Estimates, from a fitted model

# ML-estimated band gap [eV]; ML-estimated thermal conductivity k [W/(m K)]; ML-estimated bulk modulus [GPa]
Na1.9Li0.1Zn2Te3: 2.13 0.8 27
Ca2LaPS6: 3.03 1.1 52
ZnIn2O4: 3.07 12 170
Al0.9Ga0.1As0.3P0.7: 2.27 16 80
Cd3AgSbS6: 2.00 0.63 40
Al0.99Ga0.01As: 2.23 48 74
Sb2Pb0.94Sr0.06O6: 3.62 4.7 100
C0.98N0.02: 3.52 460 240
Tb0.04Sb0.96VO4: 2.11 3.3 77
MnAg2S3: 1.23 0.78 54
K3GaBi2O6: 2.85 1.2 43
Nb2InPO5: 1.52 2.4 140
SnGa1.11Bi0.89Te4: 0.39 0.61 29
NdNbZn2O6 (R-3): 3.60 1.9 150
CsSnAsS5 (P21/c): 2.22 0.8 17
Cs2BaGeS4: 3.68 0.77 23
Lu0.3Tm0.7VO4: 3.64 6.2 140
Be3Al2Sn6O18: 4.68 7.0 200
Sn2O2F3: 3.58 2.4 51
Ba2Cu2ZrSe5 (C2/m): 1.09 0.77 49
K0.3Cs0.7YS2: 3.85 2.2 45
CuIn0.9Al0.1Se2: 1.11 3.2 57
Ca4S3Te: 3.95 5.7 56
PbSe0.08S0.92: 0.46 1.4 53